Formula; Symmetry; System; Method; Remark; Result
(111)-oriented Ba3Ti3Si2Ge5O23 surface; Cmm2, orthorhombic; -; ML-DFT-r2SCAN; -; γ_surf 1.08 J/m²
CdTa2O6; Pbcn, orthorhombic; tin incorporated on the cadmium sublattice (Sn(Cd)), in the growth that favours it most; ML-r²SCAN with HSE06 band edges; further charges may be stable; formation energy (EF = Eg/2) -1.14 eV